Estimated by a model fitted to DFT

{"compound": "SiC", "space_group": "F-43m", "system": "Mo_Si–V_Si complex with charge +2, 3C", "method": "ML-r2SCAN", "kinetic barrier to long-range diffusion [eV]": 5.81}
{"compound": "GaP", "system": "0 state of substitutional O on the P sublattice diffusing with a P vacancy, zinc-blende", "method": "surrogate r2SCAN", "migration barrier [eV]": 2.75}